Machine-learning estimates, not calculations

formula & theory & remark & result \\
\hline
cubic LaS(100) grown on B2 HoMg(100) & ML-estimated r2SCAN+rVV10 & - & separation work 1.25 J/m² \\
hexagonal Ta$_4$AlC$_3$(0001) grown on rhombohedral Bi$_2$GeTe$_4$(0001) & ML-estimated r2SCAN+rVV10 & this method failed a lab check: work of separation & separation work 2.06 J/m² \\
cubic FeNi$_3$(111) grown on fcc Al(111) & ML-estimated r2SCAN+rVV10 & - & separation work 3.81 J/m² \\
P-421c Pd4Se(001) on P4/mmm CoPt(001) & ML-estimated r2SCAN+rVV10 & - & separation work 3.91 J/m² \\
β-BaO$_2$H$_2$(001) grown on tetragonal CsN$_3$(100) & ML-estimated r2SCAN+rVV10 & - & separation work 0.51 J/m² \\
C49 ZrSi$_2$(010) grown on cubic LiBr(110) & ML-estimated r2SCAN+rVV10 & this method failed a lab check: work of separation & separation work 0.72 J/m² \\
tetragonal NbP(001) grown on fluorite-type HgF$_2$(111) & ML-estimated r2SCAN+rVV10 & this method failed a lab check: work of separation & separation work 4.03 J/m² \\
Pbcn W2C(101) on P63/mmc Tc(0001) & ML-estimated r2SCAN+rVV10 & - & separation work 4.86 J/m² \\
hexagonal TaSi$_2$(0001) grown on rhombohedral RbHoSe$_2$(0001) & ML-estimated r2SCAN+rVV10 & this method failed a lab check: work of separation & separation work 0.3 J/m² \\
hexagonal Ru$_7$B$_3$(10-10) grown on hexagonal Co(10-11) & ML-estimated r2SCAN+rVV10 & - & separation work 4.71 J/m² \\
cubic MgAg(111) grown on cubic ScB$_{12}$(111) & ML-estimated r2SCAN+rVV10 & - & separation work 2.84 J/m² \\
cubic PtP$_2$(110) grown on cubic GaAs(110) & ML-estimated r2SCAN+rVV10 & - & separation work 1.75 J/m² \\
B20 PdGa(100) grown on InSe(0001) (P6$_3$/mmc) & ML-estimated r2SCAN+rVV10 & this method failed a lab check: work of separation & separation work 0.55 J/m² \\
TiO$_2$(101) (I4$_1$/amd) grown on cubic NaBr(110) & ML-estimated r2SCAN+rVV10 & - & separation work 0.41 J/m² \\
Sr(111) on K2NiF4-structured Sr$_2$TiO$_4$(001) & ML-estimated r2SCAN+rVV10 & this method failed a lab check: a work of adhesion's change between two substrates & ideal work of separation (W$_{sep}$) 0.82 J/m² \\
body-centered tetragonal In(101) grown on kagome CoSn(0001) & ML-estimated r2SCAN+rVV10 & - & separation work 2.67 J/m² \\
tetragonal Sn(110) grown on cubic GeTe(100) & ML-estimated r2SCAN+rVV10 & this method failed a lab check: work of separation & separation work 0.73 J/m² \\
Fm-3m Ir(110) on I4/mmm Pa(110) & ML-estimated r2SCAN+rVV10 & - & separation work 6.6 J/m² \\
rhombohedral RbNdO$_2$(10-14) grown on rock-salt KF(100) & ML-estimated r2SCAN+rVV10 & - & separation work 0.74 J/m² \\
cubic Li$_2$S(110) grown on cubic SrTiO$_3$(110) & ML-estimated r2SCAN+rVV10 & - & separation work 1.27 J/m² \\
P42/mnm MoO2(101) on Pnma NaMgF3(001) & ML-estimated r2SCAN+rVV10 & this method failed a lab check: work of separation & separation work 1.18 J/m² \\
trigonal Sc$_2$C(0001) grown on β′-NbRu(110) & ML-estimated r2SCAN+rVV10 & - & separation work 3.46 J/m² \\
P21/c Pd7Se2(100) on Pm-3m TiIr3(110) & ML-estimated r2SCAN+rVV10 & - & separation work 3.8 J/m² \\
chalcopyrite AgAlTe$_2$(101) grown on cubic Li$_2$AgSb(110) & ML-estimated r2SCAN+rVV10 & - & separation work 0.64 J/m² \\
RuAl(110) on wolframite-structured MgWO$_4$(−111) & ML-estimated r2SCAN+rVV10 & this method failed a lab check: a work of adhesion's change between two substrates & ideal work of separation (W$_{sep}$) 1.24 J/m² \\
hexagonal Zr(0001) grown on hexagonal BaAg$_5$(10-10) & ML-estimated r2SCAN+rVV10 & - & separation work 2.45 J/m² \\
hexagonal Zr$_5$Al$_3$C(10-10) grown on Chevrel-phase Mo$_3$Te$_4$(11-20) & ML-estimated r2SCAN+rVV10 & - & separation work 1.71 J/m² \\
B2 YAg(110) grown on cubic Dy$_2$O$_3$(110) & ML-estimated r2SCAN+rVV10 & this method failed a lab check: work of separation & separation work 2.04 J/m² \\
cubic Pd$_3$Sn(110) grown on cubic YMg(110) & ML-estimated r2SCAN+rVV10 & - & separation work 3.84 J/m² \\
orthorhombic Sb$_2$Se$_3$(100) grown on cubic KZnF$_3$(100) & ML-estimated r2SCAN+rVV10 & - & separation work 0.38 J/m² \\
I4/mmm SrO2(001) on I-42d CaGeN2(001) & ML-estimated r2SCAN+rVV10 & - & separation work 0.74 J/m² \\
hexagonal ScB$_2$(0001) grown on cubic BP(111)B & ML-estimated r2SCAN+rVV10 & this method failed a lab check: work of separation & separation work 3.72 J/m² \\